Wherever a method is named below, the value is a machine-learned estimate of what it would give, not a calculation or measurement. Some random noise has been added.

The value we adopt for the ML-estimated r2SCAN impurity-modified work of separation of Ba (110)/Ni2Si (100) (Co2Si type) with 0.83 ML of N between film and substrate (remark: not checked against measurements) is 1.11 J m-2.
We report the ML-estimated r2SCAN+rVV10 work of separation after relaxation for an interface holding H at an areal density of 5.8 nm^-2 between Os (0001) and PdCoO2 (01-12) (delafossite type) (remark: this method has passed no lab check, and failed one on pairs that react) as 2.19 J m-2.
In the case of MgB-ended MgB2 (10-14) (aluminium diboride type) coated with Bi (0001), with B at 2.9 atoms per nm² at the boundary (remark: not checked against measurements), the interfacial work of separation (both surfaces relaxed, impurity retained by the one that binds it more strongly) from ML-estimated r2SCAN is 1.0 J m-2.
Estimated segregation energy for the S_Si substitutional defect at the buried interface of Er-covered Si (110) (remark: an idealized interface) (ML-estimated r2SCAN): about -2.3 eV.
Next is an interface holding 0.12 ML of F between Ir (001) and ZrSiO4 (100) (zircon type) (remark: this method failed a lab check: a work of adhesion's change between two substrates), where ML-estimated r2SCAN+rVV10 puts the relaxed interfacial work of separation at 1.25 J m-2.
For reference, the ML-estimated HSE06 interstitial detachment energy (cost of moving the added interstitial far from the cluster, all species neutral) for the defect in diamond cubic Si (Fd-3m) made by adding the F interstitial to a complex of one vacancy and four Zn on adjoining lattice sites is 3.2 eV.
The work of separation (relaxed, with the impurity staying on whichever surface gives the lower energy) that ML-estimated r2SCAN+rVV10 assigns to an interface holding F at 0.28 monolayer coverage between Ir (111) and YF3 (111) (β-YF3 type) (remark: this method failed a lab check: a work of adhesion's change between two substrates) is 1.0 J m-2.
ML-estimated HSE06 complex binding energy for neutral defects (energy cost of separating the pair) for interstitial F next to interstitial O in diamond-cubic Ge (Fd-3m): about 1.2 eV.
The ML-estimated r2SCAN+rVV10 relaxed film-substrate work of separation for CuAu (101) on YOF (0001) (rhombohedral oxyfluoride type) with 7.3e14 atoms/cm² of C between them (remark: this method failed a lab check: a work of adhesion's change between two substrates) is 0.4 J m-2.
Note on the complex formed by a chlorine interstitial defect and a platinum interstitial defect in alpha-alumina: association energy for neutral defects (energy cost of separating the pair) with ML-estimated HSE06 is about 5.9 eV.
As for interstitial H at the Ni/Si (001) interface (remark: an idealized interface), the segregation energy per dopant atom with ML-estimated r2SCAN comes out at about -1.2 eV.
Property: relaxed work of separation (cost per unit area of detaching the film, with the impurity on the more favourable face); system: the interface between Pd (111) and OsO2 (110) (rutile type) containing F at an areal density of 6.6 nm^-2 (remark: not checked against measurements); ML-estimated r2SCAN value: 0.7 J m-2.
Question: For one Cr atom in an interstitial position at the Si (001) face beneath a layer of Ga2O3 (remark: an idealized interface; a learned potential made the glass), what is the segregation energy per dopant atom in ML-estimated r2SCAN? Answer: 0.4 eV.
For the relaxed work of separation for a film of Ca (001) on ReB2 (11-20) (rhenium diboride type) with an amount of F equivalent to 0.38 ML at the interface (remark: this method has passed no lab check, and failed one on pairs that react), the ML-estimated r2SCAN+rVV10 value is 2.9 J m-2.
Checked the ML-estimated r2SCAN interface segregation energy for Se at a site normally held by Si at the interface of SiGe (001) with an overlayer of ZrGe2 (C49) (remark: an idealized interface) and got about -1.3 eV.
We consider Ti (0001) bonded to WC-ended W2C (110) (ζ-Fe2N type) with 8.8e14 O atoms per square centimetre in between (remark: not checked against measurements), for which the ML-estimated r2SCAN relaxed separation work is 3.4 J m-2.
